Estimates, from a fitted model

Each compound, then its ML-estimated room-temperature thermal conductivity [W/(m K)]
AlN3Sr3: 2.14
Ag2GeO3 (space group Cmc21): 0.98
CdGe0.95Si0.05P2: 7.7
Al0.1Ga0.9N (space group P63mc): 31.1
Ca2Se3O8: 2.35
Mg2Ge0.7Si0.3: 3.88
Rb7Cu12Sb12: 19.2
BaMg(SiO3)2: 2.54
Pr2NiS2 (space group P63mc): 5.3
Mn1.93Ni1.07TeO6: 3.70
InSb0.92P0.08: 5.5
Tl2ZrTe3: 0.55
Pb0.4Ge0.6O2: 12.4
Sr0.25Ba0.75F2: 3.14
Pb0.87Sn0.13S: 0.89
BaSr2SnS4: 0.88